crystal, functional, remark, tensile modulus [GPa]
amorphous Ag35Te46Se19, ML-r2SCAN+rVV10, a learned potential made the glass, 32
amorphous silicon hafnium oxide (Si0.95Hf0.05O2), ML-r2SCAN+rVV10, a learned potential made the glass, 69